Surrogate-model predictions for real and hypothetical materials:

Crystal & Space group & System & Functional & Remark & Result \\
\hline
InP3 on an AlN(0001) substrate & - & - & ML-r2SCAN with HSE06 band edges & this method failed a lab check & barrier height Φ_Bn 2.23 eV \\
scandium gallium nitride ScGa3N4 & Cm & Sc-on-Ga antisite & ML-HSE06 hybrid DFT & further charges may be stable & (0/−) charge transition level above the VBM 4.00 eV \\
SrV(BF4)F2 & P1 & - & ML-HSE06 hybrid DFT & - & estimated band gap 2.91 eV \\
magnesium cadmium indium telluride Mg13Cd4In2Te18 & Pmm2 & - & ML-r2SCAN meta-GGA & - & mean linear CTE at 300 K 6.3 ×10⁻⁶ K⁻¹ \\
Sr8PdPtAu2 intermetallic & P2/m & - & ML-r2SCAN meta-GGA & - & plasma energy ħω_p 2.28 eV \\
Rb2YPuSe4 & P2/m & - & ML-r2SCAN+rVV10 & - & modulus of rigidity (G) 23.7 GPa \\
NaClO4·3H2O & P63mc & - & ML-r2SCAN+rVV10 & without LO-TO splitting & maximum zone-center phonon frequency (no LO-TO splitting) 3775 1/cm \\
Sb on a c-BN(001) substrate & - & - & ML-r2SCAN meta-GGA & - & interfacial energy σ 4.70 J/m^2 \\
lanthanum oxide La2O3 & C2/m & - & ML-r2SCAN meta-GGA & - & mean linear CTE at 300 K 9.9 ×10⁻⁶ K⁻¹ \\
Mg5Al4Ag6Au2 & P21/c & - & ML-r2SCAN meta-GGA & - & bulk modulus 86 GPa \\
magnesium beryllium sulfide Mg3BeS4 & P-43m & at a temperature of 300 K & ML-r2SCAN meta-GGA & - & lattice thermal conductivity κ_l in the absence of isotopic disorder 23.0 W/mK \\
Co64B25Cr11 glass & - & - & ML-r2SCAN meta-GGA & a learned potential made the glass & ρ 7.94 g cm⁻³ \\
Ta51Hf27P22 glass & - & - & ML-r2SCAN meta-GGA & a learned potential made the glass & E_form -0.40 eV per atom \\
In(101)/ML SnSe2 contact & - & - & ML-r2SCAN+rVV10 & - & unrelaxed separation energy per unit area 0.88 J/m^2 \\
ZrSiS/ML MoSSe (S side down) contact & - & - & ML-r2SCAN+rVV10 & - & unrelaxed separation energy per unit area 0.31 J/m^2 \\
Ti4ZnC2Sb & P-6m2 & neutral Ti-site vacancy, Ti-rich chemical potentials & ML-r2SCAN meta-GGA & - & formation enthalpy 3.39 eV \\
SrRh3Cu2 intermetallic & P-3m1 & (10-14) slab & ML-r2SCAN meta-GGA & - & work function 3.73 eV \\
4H SiC(0001)A/InP(111)A [F-43m] heterostructure, fit 2 & - & - & ML-r2SCAN+rVV10 with HSE06 band edges & - & valence-band offset (film minus the substrate) -0.62 eV \\
calcium gallium antimonide Ca4GaSb & Pnma & - & ML-r2SCAN+rVV10 & - & modulus of rigidity (G) 21.4 GPa \\
In0.3125Al0.6875As0.1875P0.8125/Al0.6875Ga0.3125As0.9375P0.0625 heterojunction grown on GaAs(001) & - & - & ML-HSE06 with spin–orbit coupling & this method failed a lab check & valence-band offset (first layer minus the second layer) -0.32 eV \\
Lu2ZnSi4N8 & P21 & - & ML-r2SCAN meta-GGA & - & E_form -1.38 eV per atom \\
PdGeO4 & C2/m & V on Pd's site & ML-DD-RSH-CAM & further charges may be stable & (0/−) charge transition level above the VBM 2.59 eV \\
Y3Pt/amorphous SiO2 interface & - & - & ML-r2SCAN meta-GGA & a learned potential made the glass & unrelaxed interfacial separation energy per unit area 3.08 J/m^2 \\
Zn5TeS4 (11-20) & R3m & from the bulk band edges & ML-HSE06 hybrid DFT & - & ionization potential (IP) 5.17 eV \\
GeAsSe & Pnna & F on Se's site & ML-DD-RSH-CAM & further charges may be stable & (+/0) charge transition level above the VBM 1.36 eV \\
amorphous WO3/In2O3-doped ZnO (9.5 mol% WO3 and 5.3 mol% In2O3) & - & - & ML-r2SCAN+rVV10 & a learned potential made the glass & ρ 6.06 g cm⁻³ \\
BiInO3/K0.5Na0.5Ta0.75Nb0.25O3 heterojunction grown on Sr0.5Pb0.5Zr0.75Ti0.25O3(001) & - & - & an ML model of a dielectric-dependent hybrid with spin–orbit coupling & this method failed a lab check & conduction-band offset (second layer minus the first layer) -0.66 eV \\
K2Mg2SeS2 & C2/m & - & ML-r2SCAN+rVV10 & - & E_form -1.53 eV per atom \\
Hg0.125Zn0.8125Mg0.0625Se/In0.3125Ga0.6875Sb on In0.125Ga0.875As(001) & - & - & ML-HSE06 with spin–orbit coupling & this method failed a lab check & valence-band offset (first layer minus the second layer) -1.91 eV \\
Sr3Ca3La4As2N3 & Amm2 & (001) surface & ML-r2SCAN meta-GGA & - & γ_surf 0.43 J/m^2 \\
In0.1875Al0.75Ga0.0625As/Zn0.25Cd0.1875Mg0.5625S heterojunction grown on Hg0.3125Zn0.6875Se(110) & - & - & ML-HSE06 with spin–orbit coupling & this method failed a lab check & valence-band offset (first layer minus the second layer) 1.70 eV \\
hafnium tin sulfide HfSnS3 & Pnma & Nb substituting for Hf & ML-HSE06 hybrid DFT & further charges may be stable & (0/−) charge transition level above the VBM 1.20 eV \\